Estimates, from a fitted model

ML-estimated band gap [eV]:
orthorhombic Ge0.03Sn0.97PbS3 (space group Pnma, #62) | 1.1
SrReH9 (strontium rhenium hydride) | 3.7
Cr0.6Ga0.4CuS2 | 1.4
Rb2Cr3Ag3Ge4Se15 | 1.1
PbTi0.7Sn0.3O3 (lead titanium tin oxide) | 3.6
SrTlVS4 (strontium thallium vanadium sulfide) | 1.7
orthorhombic LaEuRuS3 (lanthanum europium ruthenium sulfide) (space group Pnma, #62) | 0.9
Gd4GaSbS4.5O4.5 | 2.5
HgBrO | 2.4
Dy2CN3Cl | 3.8
tetragonal Na2Zn(SnSe3)2 (space group P4/ncc, #130) | 2.0
CsNiHfS3 (space group Cmcm) | 1.0
Ga0.9Hg0.1Sb0.97S0.03 | 0.54
Ge0.06Si0.94C | 2.8
Zn4InAgSe6 | 1.8
Li0.94Zn0.06Ge1.9Ga0.1N3 | 3.7
Cs2NaPbCl6 | 3.5
Cu1.92I0.018Br0.162O0.9 | 2.3
Rb3Bi2I6Cl3 | 2.0
Na2CdSnSe4 (sodium cadmium tin selenide) | 2.1
Ag1.8Li0.2In2GeSe6 | 1.6
SrCeZrClO4 | 2.8
cubic Cd0.5Zn0.5O (cadmium zinc oxide) (space group Fm-3m, #225) | 2.8
AgSbP2Se6 | 1.7
Ba3La2Ga6O15 | 4.5
K2WO6H3.2I0.8 | 3.5
Cs2SnI5.07Br0.93 | 1.3
K2TaCuS0.4Se3.6 | 2.3
Ca16Ta5N19 (calcium tantalum nitride) | 2.5
V2AgTi2S6F2 | 0.71
Rb2BaCu2S4 (rubidium barium copper sulfide) | 1.4
Cs2Na2B10O16.95S0.05 | 5.4